Calculated results with some random noise added

When a complex of C substituting for Al and a V_Al vacancy in α-Al2O3 is calculated with approximate HSE06 (remark: C_Al–v_Al(-5) may not be converged; the host may rearrange around C_Al–v_Al(-7); C_Al–v_Al(-7) may not be converged), the ε(-5/-7) above the valence band maximum is 7.23 eV.

We ran approximate HSE06 on the Sr_Hf substitutional defect with C on the O sublattice as its nearest neighbour in monoclinic HfO2 (remark: C_O–Sr_Hf(+4) may not be converged) and found that its location of ε(+4/+2) above the valence band edge is 2.18 eV.

When a nearest-neighbor pair of Mg in place of one Hf atom and Mg at a Hf site in Hf0.5Zr0.5O2 in hafnia's polar orthorhombic form, with Hf and Zr in alternate (001) planes is calculated with approximate HSE06 (remark: the host may rearrange around Mg_Hf–Mg_Hf(0); the host may rearrange around Mg_Hf–Mg_Hf(-2)), the 0/-2 level, VBM-referenced is 1.66 eV.

We ran approximate HSE06 on the nearest-neighbour configuration of Ca on the Zr sublattice and La occupying one Zr site in baddeleyite (ZrO2) (remark: the host may rearrange around Ca_Zr–La_Zr(-1)) and found that its transition level above valence band (-1/-3) is 1.42 eV.

When a nearest-neighbor pair of the In vacancy and Sn in place of one In atom in zinc-blende InP is calculated with approximate HSE06 (remark: Sn_In–v_In can rearrange into a lower defect), the -1/-2 ionization level above the VBM is 0.39 eV.

When Li in place of one Ga atom next to Ti on the Ga site in β-Ga2O3 (C2/m) is calculated with approximate HSE06, the 0/-1 ionization level above the VBM is 1.19 eV.

We ran approximate HSE06 on a complex of an Au_Si substitution and an indium atom occupying a silicon site in silicon and found that its thermodynamic charge transition level (-1/-2) from the valence band is 0.81 eV.

When substitutional As on the N site directly beside one F atom in place of a host N atom in wurtzite GaN (P63mc) is calculated with approximate HSE06, the location of ε(+2/0) above the valence band edge is 2.36 eV.

We ran approximate HSE06 on the 1NN complex of substitutional N on the P site with one Te atom in place of a host P atom in zinc-blende GaP (remark: the host may rearrange around N_P–Te_P(-1)) and found that its position of the +1/-1 level above the VBM is 1.98 eV.

When substitutional N on the O site in the first coordination shell of substitutional Zr on the Sc site in C-type Sc2O3 is calculated with approximate HSE06 (remark: N_O–Zr_Sc(+5) has rearranged away from the named sites; N_O–Zr_Sc(+5) may not be converged), the transition level above valence band (+5/+3) is 1.02 eV.

We ran approximate HSE06 on O on the N site beside substitutional Hf on the Al sublattice in w-AlN and found that its -1/-2 charge-state transition energy above the VBM is 5.54 eV.

When the nearest-neighbour configuration of an extra C atom between lattice sites and a single Ga atom replacing Si in 4H-SiC is calculated with approximate HSE06 (remark: at or just beyond a band edge in HSE06), the ε(+3/+1) above the valence band maximum is 0.11 eV.

We ran approximate HSE06 on the Si-on-N substitution with P substituting for Si as its nearest neighbour in β-Si3N4 (remark: P_Si–Si_N(-2) can rearrange into a lower defect; some electrons of P_Si–Si_N(-3) may be the host's own; P_Si–Si_N can rearrange into a lower defect) and found that its thermodynamic -2/-3 level above the valence band is 5.45 eV.

We ran approximate HSE06 on a complex of a Mg_In substitution and a Si_In substitution in bixbyite In2O3 (Ia-3) and found that its +1/0 thermodynamic level (from VBM) is 1.53 eV.